# Output of a DFT surrogate for real and hypothetical materials

When CaTiO3/AgTaO3 on KTa0.25Sb0.75O3(001) is calculated with an ML model of a dielectric-dependent hybrid + spin-orbit coupling (remark: this method failed a lab check), the valence band offset E<sub>v</sub>(first layer) − E<sub>v</sub>(second layer) is -0.49 eV.

When the interface of BaSnO<sub>3</sub> with AgNbO<sub>3</sub> grown on LaAlO<sub>3</sub>(001) is calculated with an ML model of a dielectric-dependent hybrid + spin-orbit coupling (remark: this method failed a lab check), the valence band offset E<sub>v</sub>(first layer) − E<sub>v</sub>(second layer) is -1.53 eV.

When the interface of BiScO<sub>3</sub> with K<sub>0.5</sub>Ag<sub>0.5</sub>Ta<sub>0.5</sub>Nb<sub>0.5</sub>O<sub>3</sub> grown on CaZr<sub>0.5</sub>Ti<sub>0.5</sub>O<sub>3</sub>(001) is calculated with an ML model of a dielectric-dependent hybrid + spin-orbit coupling (remark: this method failed a lab check), the valence band offset E<sub>v</sub>(first layer) − E<sub>v</sub>(second layer) is 0.55 eV.

When the interface of KTa<sub>x</sub>Nb<sub>1−x</sub>O<sub>3</sub> (x = 0.5) with Ba<sub>x</sub>Sr<sub>1−x</sub>ZrO<sub>3</sub> (x = 0.5) grown on SrHf<sub>0.75</sub>Ti<sub>0.25</sub>O<sub>3</sub>(001) is calculated with an ML model of a dielectric-dependent hybrid + spin-orbit coupling (remark: this method failed a lab check), the valence band offset E<sub>v</sub>(first layer) − E<sub>v</sub>(second layer) is 0.45 eV.

When the interface of PbHfO<sub>3</sub> with LaSc<sub>x</sub>In<sub>1−x</sub>O<sub>3</sub> (x = 0.5) grown on Ca<sub>0.5</sub>Pb<sub>0.5</sub>Hf<sub>0.25</sub>Sn<sub>0.75</sub>O<sub>3</sub>(001) is calculated with an ML model of a dielectric-dependent hybrid + spin-orbit coupling (remark: this method failed a lab check), the valence band offset E<sub>v</sub>(first layer) − E<sub>v</sub>(second layer) is 0.80 eV.

When the interface of β-AlGaO<sub>3</sub> with β-AlIn<sub>x</sub>Ga<sub>1−x</sub>O<sub>3</sub> (x = 0.5) grown on β-Al<sub>0.5</sub>Ga<sub>1.5</sub>O<sub>3</sub>(001) is calculated with an ML model of a dielectric-dependent hybrid + spin-orbit coupling (remark: this method failed a lab check), the valence band offset E<sub>v</sub>(first layer) − E<sub>v</sub>(second layer) is -0.25 eV.

We ran an ML model of a dielectric-dependent hybrid + spin-orbit coupling on the interface of SrGeO<sub>3</sub> with SrZrO<sub>3</sub> grown on K<sub>0.5</sub>Na<sub>0.5</sub>Ta<sub>0.25</sub>Nb<sub>0.75</sub>O<sub>3</sub>(001) (remark: this method failed a lab check) and found that its valence band offset E<sub>v</sub>(first layer) − E<sub>v</sub>(second layer) is 0.51 eV.

We ran an ML model of a dielectric-dependent hybrid + spin-orbit coupling on the interface of Ba<sub>x</sub>Ca<sub>1−x</sub>TiO<sub>3</sub> (x = 0.5) with SrSnO<sub>3</sub> grown on Sr<sub>0.5</sub>Pb<sub>0.5</sub>TiO<sub>3</sub>(001) (remark: this method failed a lab check) and found that its valence band offset E<sub>v</sub>(first layer) − E<sub>v</sub>(second layer) is 0.99 eV.

When the interface of Sr<sub>x</sub>Pb<sub>1−x</sub>ZrO<sub>3</sub> (x = 0.5) with PbHf<sub>x</sub>Ge<sub>1−x</sub>O<sub>3</sub> (x = 0.5) grown on LaScO<sub>3</sub>(001) is calculated with an ML model of a dielectric-dependent hybrid + spin-orbit coupling (remark: this method failed a lab check), the valence band offset E<sub>v</sub>(first layer) − E<sub>v</sub>(second layer) is 0.18 eV.

We ran an ML model of a dielectric-dependent hybrid + spin-orbit coupling on Ba0.5Ca0.5HfO3/BaZr0.5Sn0.5O3 on BiYO3(001) (remark: this method failed a lab check) and found that its valence band offset E<sub>v</sub>(first layer) − E<sub>v</sub>(second layer) is 0.02 eV.

When the interface of β-Al<sub>x</sub>In<sub>1−x</sub>GaO<sub>3</sub> (x = 0.75) with β-Al<sub>x</sub>In<sub>1−x</sub>ScO<sub>3</sub> (x = 0.5) grown on β-Al<sub>0.75</sub>Ga<sub>1.25</sub>O<sub>3</sub>(−201) is calculated with an ML model of a dielectric-dependent hybrid + spin-orbit coupling (remark: this method failed a lab check), the valence band offset E<sub>v</sub>(first layer) − E<sub>v</sub>(second layer) is -0.18 eV.

We ran an ML model of a dielectric-dependent hybrid + spin-orbit coupling on the interface of β-Al<sub>x</sub>In<sub>1−x</sub>GaO<sub>3</sub> (x = 0.5) with β-Al<sub>0.25</sub>In<sub>0.5</sub>Ga<sub>1.25</sub>O<sub>3</sub> grown on β-Al<sub>1.25</sub>Ga<sub>0.75</sub>O<sub>3</sub>(001) (remark: this method failed a lab check) and found that its valence band offset E<sub>v</sub>(first layer) − E<sub>v</sub>(second layer) is 0.04 eV.

We ran an ML model of a dielectric-dependent hybrid + spin-orbit coupling on the interface of PbHf<sub>x</sub>Ti<sub>1−x</sub>O<sub>3</sub> (x = 0.25) with KTa<sub>x</sub>Nb<sub>1−x</sub>O<sub>3</sub> (x = 0.25) grown on LaAlO<sub>3</sub>(001) (remark: this method failed a lab check) and found that its valence band offset E<sub>v</sub>(first layer) − E<sub>v</sub>(second layer) is 1.33 eV.

When β-Al0.5In0.5GaO3/β-Al0.75Ga1.25O3 on β-Al1.5In0.5O3(010) is calculated with an ML model of a dielectric-dependent hybrid + spin-orbit coupling (remark: this method failed a lab check), the valence band offset E<sub>v</sub>(first layer) − E<sub>v</sub>(second layer) is 0.20 eV.

When the interface of β-AlIn<sub>x</sub>Ga<sub>1−x</sub>O<sub>3</sub> (x = 0.5) with β-(Al<sub>x</sub>Ga<sub>1−x</sub>)<sub>2</sub>O<sub>3</sub> (x = 0.25) grown on β-Ga<sub>2</sub>O<sub>3</sub>(001) is calculated with an ML model of a dielectric-dependent hybrid + spin-orbit coupling (remark: this method failed a lab check), the valence band offset E<sub>v</sub>(first layer) − E<sub>v</sub>(second layer) is 0.02 eV.

When the interface of β-AlGaO<sub>3</sub> with β-Ga<sub>2</sub>O<sub>3</sub> grown on β-Al<sub>2</sub>O<sub>3</sub>(001) is calculated with an ML model of a dielectric-dependent hybrid + spin-orbit coupling (remark: this method failed a lab check), the valence band offset E<sub>v</sub>(first layer) − E<sub>v</sub>(second layer) is -0.13 eV.

When the interface of β-(Al<sub>x</sub>Ga<sub>1−x</sub>)<sub>2</sub>O<sub>3</sub> (x = 0.25) with β-(Al<sub>x</sub>Ga<sub>1−x</sub>)<sub>2</sub>O<sub>3</sub> (x = 0.625) grown on β-AlGaO<sub>3</sub>(−201) is calculated with an ML model of a dielectric-dependent hybrid + spin-orbit coupling (remark: this method failed a lab check), the valence band offset E<sub>v</sub>(first layer) − E<sub>v</sub>(second layer) is 0.27 eV.

We ran an ML model of a dielectric-dependent hybrid + spin-orbit coupling on Ba0.5Pb0.5ZrO3/SrZrO3 on Ba0.5Pb0.5Hf0.75Ge0.25O3(001) (remark: this method failed a lab check) and found that its valence band offset E<sub>v</sub>(first layer) − E<sub>v</sub>(second layer) is 0.99 eV.

We ran an ML model of a dielectric-dependent hybrid + spin-orbit coupling on the interface of BaHf<sub>x</sub>Ti<sub>1−x</sub>O<sub>3</sub> (x = 0.25) with SrSnO<sub>3</sub> grown on KTa<sub>0.75</sub>Nb<sub>0.25</sub>O<sub>3</sub>(001) (remark: this method failed a lab check) and found that its valence band offset E<sub>v</sub>(first layer) − E<sub>v</sub>(second layer) is 0.73 eV.

When Ba0.5Pb0.5SnO3/KTaO3 on Ba0.5Sr0.5HfO3(001) is calculated with an ML model of a dielectric-dependent hybrid + spin-orbit coupling (remark: this method failed a lab check), the valence band offset E<sub>v</sub>(first layer) − E<sub>v</sub>(second layer) is -0.08 eV.

We ran an ML model of a dielectric-dependent hybrid + spin-orbit coupling on Ba0.5Sr0.5Zr0.75Hf0.25O3/NaNbO3 on Ba0.5Sr0.5Zr0.75Hf0.25O3(001) (remark: this method failed a lab check) and found that its valence band offset E<sub>v</sub>(first layer) − E<sub>v</sub>(second layer) is -0.71 eV.

When the interface of BaSnO<sub>3</sub> with BaZr<sub>x</sub>Sn<sub>1−x</sub>O<sub>3</sub> (x = 0.5) grown on Sr<sub>0.5</sub>Pb<sub>0.5</sub>ZrO<sub>3</sub>(001) is calculated with an ML model of a dielectric-dependent hybrid + spin-orbit coupling (remark: this method failed a lab check), the valence band offset E<sub>v</sub>(first layer) − E<sub>v</sub>(second layer) is -0.05 eV.

We ran an ML model of a dielectric-dependent hybrid + spin-orbit coupling on the interface of SrZr<sub>x</sub>Hf<sub>1−x</sub>O<sub>3</sub> (x = 0.5) with LaGa<sub>x</sub>Sc<sub>1−x</sub>O<sub>3</sub> (x = 0.5) grown on KTa<sub>0.25</sub>Nb<sub>0.75</sub>O<sub>3</sub>(001) (remark: this method failed a lab check) and found that its valence band offset E<sub>v</sub>(first layer) − E<sub>v</sub>(second layer) is -0.50 eV.

When β-Al0.75In0.5Ga0.75O3/β-Al0.5Ga1.5O3 on β-In0.25Ga1.75O3(−201) is calculated with an ML model of a dielectric-dependent hybrid + spin-orbit coupling (remark: this method failed a lab check), the valence band offset E<sub>v</sub>(first layer) − E<sub>v</sub>(second layer) is 0.19 eV.